Estimated by a model fitted to DFT

1. cubic ThN(100)/cubic AgI(110) interface: ML-r2SCAN+rVV10 (remark: this method failed a lab check: work of separation) work of separation W_sep 1.12 J m-2
2. P63/mmc NbSe2(0001) on Fm-3m Ir(110): ML-r2SCAN+rVV10 work of separation W_sep 2.1 J m-2